At the ML-r2SCAN+U level, AgMgNiF6 (C2/c) shows an electron density of states mass of 4 m_e.

At the ML-r2SCAN+rVV10 level, Tl6W2TeO18 (P4_2/mnm) shows an electron density of states mass of 0.3 m_e.

According to ML-r²SCAN, Th10S19 (P4_2/n) has an electron density of states mass of 0.8 m_e.

At the ML-r2SCAN+rVV10 level, Cs3Ce3ZrS8 (R-3m) shows an electron density of states mass of 0.7 m_e.